Estimated by a model fitted to DFT

Calculations on I substituting for C next to a Sc_Si substitution in 4H-SiC [P63mc] with estimated HSE06 yield a binding energy (positive if they attract) (I_C(+3) + Sc_Si(-1) → I_C–Sc_Si(+2)) of 2.04 eV.